Rough figures, taken from calculations and perturbed at random

α-Al2O3, Ge at a site normally held by Al as a nearest neighbour of Cl on the O sublattice / approximate HSE06 (remark: the host may rearrange around Cl_O(-1)) / binding energy (positive if they attract) (Cl_O(-1) + Ge_Al(-1) → Cl_O–Ge_Al(-2)): 2.1 eV
polar orthorhombic HfO2 (Pca21), first-neighbour pair formed by interstitial H and the N_O substitutional defect / approximate HSE06 / binding energy of the +2 complex: 0.05 eV
monoclinic Ga2O3, S-on-O substitution immediately neighbouring the Ga monovacancy / approximate HSE06 (remark: S_O–v_Ga(+3) can rearrange into a lower defect; S_O–v_Ga can rearrange into a lower defect; v_Ga(+1) can rearrange into a lower defect; the host may rearrange around v_Ga(+1); v_Ga can rearrange into a lower defect) / defect-pair binding energy for S_O(+2) + v_Ga(+1) → S_O–v_Ga(+3): 6.99 eV
HfZrO4 (Pc), complex of a single La atom replacing Zr and the Y_Zr substitutional defect at nearest-neighbour separation, an ordered alloy / approximate HSE06 / binding energy (positive if they attract) (La_Zr(0) + Y_Zr(0) → La_Zr–Y_Zr(0)): 0.97 eV
InGaZnO4 (P2/m), first-neighbour pair formed by one W atom in place of a host In atom and Sn substituting for In, an ordered alloy / approximate HSE06 (remark: Sn_In–W_In(+4) may not be converged; W_In(+3) may not be converged) / fixed-charge binding energy (q = +4): -0.87 eV
C-type Sc2O3, complex of substitutional Mg on the Sc sublattice and a Mg_Sc substitution / approximate HSE06 (remark: the host may rearrange around Mg_Sc–Mg_Sc(+2); the host may rearrange around Mg_Sc(+1)) / binding energy (positive if they attract) (Mg_Sc(+1) + Mg_Sc(+1) → Mg_Sc–Mg_Sc(+2)): 1.04 eV
4H-SiC, Be replacing a Si atom paired with an O atom at an interstitial site / approximate HSE06 (remark: Be_Si–O_i can rearrange into a lower defect) / charge-neutral pair binding energy: 2.29 eV
diamond cubic Si, nearest-neighbor pair of the Si vacancy and a Te atom occupying a Si site / approximate HSE06 / energy released by the reaction Te_Si(+2) + v_Si(-1) → Te_Si–v_Si(+1): 3.02 eV